Estimates, from a fitted model

Columns: ML-estimated energy gap [eV]; ML-estimated thermal conductivity [W/(m K)]; ML-estimated bulk modulus [gigapascals]
Mn$_2$Se$_4$Sn is 1.25 1.67 44
Sb$_2$Te$_{0.09}$O$_{0.91}$ is 0.81 1.41 51
HgS$_4$Sc$_2$ is 1.68 2.05 80
Bi$_2$I$_2$NiO$_{11}$ is 2.46 1.80 90
N$_2$NaTa is 2.14 8.5 140
Li0.2Tl1.8GePbS4 is 2.02 0.451 27
Cs$_2$DyI$_6$Na is 3.79 0.423 13
In$_{0.51}$B$_{0.49}$N is 2.68 16.2 190
Ba$_2$Nb$_2$O$_7$ is 3.80 1.30 90
Fe$_2$O$_3$Pt$_2$S$_2$ is 0.89 9.3 110
BrCd$_7$GeSe$_5$ is 1.43 1.04 45
Ca$_3$B$_{1.9}$Ga$_{0.1}$N$_4$ is 3.81 4.38 90
Ag$_3$CoGe$_6$N$_6$ is 1.72 3.42 110
K3MgAgP2 is 1.46 1.14 24
As4 Ce1 Mn3 O12 is 2.73 2.19 74
B$_{66}$Ce is 1.01 58 210
As$_{1.92}$P$_{0.08}$O$_5$ is 4.02 8.1 100
Cl$_4$Sn is 4.64 1.25 8
Cu2CrAl3O8 is 2.30 5.4 190
Br$_2$Cs$_2$IK is 6.04 0.65 14
AgLiZnS2 is 2.59 1.12 57
Cd$_{0.5}$In$_{1.65}$Al$_{0.6}$Ag$_{0.25}$Te$_4$ is 1.05 0.68 28
K0.99Li0.01TaO3 is 3.54 12.0 190
orthorhombic Cs$_{0.9}$Rb$_{0.1}$PbI$_3$ (Pnma) is 1.87 0.237 12
Fe$_6$Ga$_2$MgSe$_{16}$Sr$_3$ is 0.77 1.06 40
Bi$_2$I$_4$S is 1.43 0.376 16
CsSbSn is 0.57 0.98 21
NaGdTe4 is 0.83 1.01 31
Cs$_2$Tb$_{0.9}$Sm$_{0.1}$AgSe$_4$ is 1.70 0.474 24
CsCd2O2 is 2.13 1.96 52
Li0.6SiSnAs2 is 1.04 3.12 53
Cl$_6$HoLi$_3$ is 6.90 1.06 26